Machine-learning estimates, not calculations

ML-predicted HSE06 gives Ag on Al's site next to Ti on Al's site in α-Al2O3 in R-3c a binding energy Eb for n-type limit, EF = Ec (positive means attraction) of -0.71 eV.
ML-HSE06 predicts that a Se–Li defect pair (Se_O–Li_Ga) in beta-Ga2O3 has a binding energy Eb for Li_Ga^0 + Se_O^0 -> (Li_Ga-Se_O)^0 (positive means attraction) of 2.68 eV.
estimated HSE06 predicts that a Na–Mg defect pair (Na_In–Mg_In) in cubic In2O3 has a binding energy Eb for Mg_In^-1 + Na_In^-2 -> (Mg_In-Na_In)^-3 (positive means attraction) of -0.78 eV.
surrogate HSE06 gives Au on C's site next to B on C's site in 4H-SiC in P63mc a binding energy Eb for neutral defects (positive means attraction) of 1.47 eV.